These notes report only estimates from a machine-learned model of what the named methods would give, not calculations or measurements. Some random noise has been added.

Density functional theory with ML-estimated hybrid DFT (HSE06) puts the attachment energy (one extra neutral interstitial joining a neutral cluster, positive if bound) for the Ru_i defect attached to a dopant-vacancy complex of composition P3V in diamond-cubic Ge (Fd-3m) at about 3.7 eV.
If ML-estimated hybrid DFT (HSE06) is used for the Sn-As pair (Sn_Ge–As_Si) in zincblende Si0.5Ge0.5 (an ordered alloy), the resulting association energy for neutral pair from neutral constituents (> 0 is attractive) is 0.6 eV.
The value we adopt for the ML-estimated hybrid DFT (HSE06) binding energy Eb (isolated defects minus complex) for neutral defects of Ca on Ge's site next to In on Ge's site in diamond-cubic Ge (Fd-3m) is 0.61 eV.
For the total association energy (energy released when the vacancy and all dopants come together, all species neutral) for a vacancy whose nearest neighbours include one In and three Sb in diamond-cubic Ge (Fd-3m), the ML-estimated hybrid DFT (HSE06) value is about 5.7 eV.
The ML-estimated hybrid DFT (HSE06) prediction for the binding energy (positive if they attract) (between neutral defects) of a defect pair of copper on the silicon site and copper on the silicon site (CuSi–CuSi) in zinc-blende Si0.5Ge0.5 (modeled as an ordered alloy) is 0.6 eV.
In the ML-estimated hybrid DFT (HSE06) description of Cr on Si's site next to interstitial Cu in diamond cubic Si (Fd-3m), the binding energy E$_{b}$ for neutral defects (positive means attraction) is 2.90 eV.
ML-estimated hybrid DFT (HSE06) binding energy (positive if they attract) (between neutral defects) for the (Br$_{Si}$ + Sc$_{Si}$) complex in zincblende SiGe (F$\bar{4}$3m, cubic, atomically ordered alloy): about 0.9 eV.
Within ML-estimated hybrid DFT (HSE06), the binding energy of the added interstitial for Mo at an interstitial site bound to the Sn3V complex in diamond cubic Si (Fd-3m) (remark: all defects neutral) comes to 2.2 eV.
In the ML-estimated hybrid DFT (HSE06) description of the Al_i–Mn_Si pair in Si, the binding energy (positive if they attract) (between neutral defects) is 2.6 eV.
For a system consisting of a complex of one vacancy and three B and one S on adjoining lattice sites in germanium, the ML-estimated hybrid DFT (HSE06) total neutral-cluster binding energy is 2.6 eV.
For the Fe interstitial trapped by a vacancy decorated with two Sn on adjacent substitutional sites in α-Ge, ML-estimated hybrid DFT (HSE06) gives the attachment energy (one extra neutral interstitial joining a neutral cluster, positive if bound) as about 2.81 eV.
Within ML-estimated hybrid DFT (HSE06), the association energy (> 0 is attractive) for neutral defects for Ge-site Ta next to a S interstitial defect in zinc blende Si<sub>0.5</sub>Ge<sub>0.5</sub> (F-43m, modeled as an ordered alloy) comes to 1.5 eV.
Applied to Zn on Si's site next to interstitial Au in zinc-blende SiGe (F-43m, an ordered alloy), ML-estimated hybrid DFT (HSE06) gives the complex binding energy (positive if bound) for neutral pair from neutral constituents as 1.36 eV.
Here the capture energy (drop in energy on adding one neutral interstitial to the neutral cluster) for a vacancy decorated with two Se on adjacent substitutional sites in α-Ge with Li at an interstitial site attached is given by ML-estimated hybrid DFT (HSE06) as about 2.2 eV.
